Does anyone have the ML-estimated Poisson's ratio of Al₆P handy?
It's 0.25.
Does anyone have the ML-estimated Poisson's ratio of Ta7Mn6 (R-3m) handy?
It's 0.29.
Does anyone have the ML-estimated Poisson's ratio of ZnH₂WO₅ handy?
It's 0.24.
Does anyone have the ML-estimated Poisson's ratio of Ti2IrS handy?
It's 0.29.